Estimated by a model fitted to DFT

- ferroelectric orthorhombic HfO2, beryllium at an interstitial site next to potassium at an interstitial site: ML-predicted HSE06 binding energy (positive if they attract) (between neutral defects) 0.7 eV
- wurtzite GaN in No. 186, lithium-for-gallium substitution next to a strontium-for-gallium substitution: surrogate HSE06 binding energy (positive if they attract) (Li_Ga(-1) + Sr_Ga(-1) → Li_Ga–Sr_Ga(-2)) 0.3 eV
- α-Al2O3 in R-3c, Ga on O's site next to Ge on Al's site: estimated HSE06 binding energy (positive if they attract) (Ga_O(+1) + Ge_Al(+1) → Ga_O–Ge_Al(+2)) 0.6 eV
- monoclinic ZrO2 in No. 14, barium-for-zirconium substitution next to a tin-for-zirconium substitution: ML-predicted HSE06 (remark: shallow levels aren't counted) transition level above valence band (+1/0) 0.65 eV
- bixbyite In2O3 in Ia-3, Be on In's site next to Si on O's site: ML-HSE06 binding energy (positive if they attract) (Be_In(-1) + Si_O(+6) → Be_In–Si_O(+5)) 4.43 eV
- cubic SiC in No. 216, carbon-vacancy-assisted migration of carbon-site hydrogen, 3C, 1+ charge state: surrogate r²SCAN migration barrier 2.79 eV
- cubic BN, manganese-for-boron substitution next to a titanium-for-boron substitution: surrogate HSE06 binding energy (positive if they attract) (Mn_B(0) + Ti_B(+1) → Mn_B–Ti_B(+1)) 0.68 eV
- diamond (C), germanium-vacancy complex: estimated HSE06 binding energy (positive if they attract) (Ge_C(0) + v_C(-2) → Ge_C–v_C(-2)) 8.46 eV
- diamond cubic Si in Fd-3m, F on Si's site next to Sn on Si's site: estimated HSE06 (remark: shallow levels aren't counted) transition level above valence band (+2/+1) 0.26 eV
- cubic MgO in No. 225, interstitial arsenic diffusion, rock-salt, neutral charge state: ML-r²SCAN migration barrier 0.62 eV
- wurtzite AlN, magnesium-for-aluminum substitution next to a tin-for-aluminum substitution: ML-predicted HSE06 binding energy (positive if they attract) (Mg_Al(-1) + Sn_Al(-1) → Mg_Al–Sn_Al(-2)) -0.32 eV
- monoclinic Ga2O3, iodine-for-oxygen substitution next to a zinc-for-gallium substitution: surrogate HSE06 (remark: shallow levels aren't counted) transition level above valence band (+2/+1) 1.07 eV